Machine-learning estimates, not calculations

* YGa2(10-11) (P6/mmm) on NbB2(10-11) (P6/mmm): estimated r2SCAN+rVV10 work of separation 2.2 J/m²
* Na2HgO2(001) (I4/mmm) on Sr2ZnN2(001) (I4/mmm): estimated r2SCAN+rVV10 work of separation 0.63 J/m²
* W(110) (Im-3m) on TmTl(111) (Pm-3m): estimated r2SCAN+rVV10 work of separation 2.97 J/m²
* Mo3B2(201) (P4/mbm) on PdAs2(110) (Pa-3): estimated r2SCAN+rVV10 work of separation 2.95 J/m²